Approximate values from a learned model:

Within ML-r2SCAN+rVV10, In2Nb3S6 (indium niobium sulfide) (space group P2/m, #10) is found to have an imaginary dielectric function ε2 (interband only) at 1.25 eV of 5.50. Within ML-r²SCAN, Y6B5W (space group Pbam, #55) is found to have a ρ of 5.78 g/cm³.